Output of a DFT surrogate for materials that may not exist:

Formula & Space group & Theory & Incompressibility [GPa] \\
\hline
monoclinic Sr$_{2}$Y$_{2}$Zn & C2/c & ML-r²SCAN & 25.3 \\
tetragonal CaMgSb$_{2}$ & P4/nmm & ML-r²SCAN & 42.9 \\